formula & symmetry & functional & interband ε2 (1.5 eV) \\
\hline
intermetallic SrTiAl4 & F-43m & ML-r2SCAN & 29.0 \\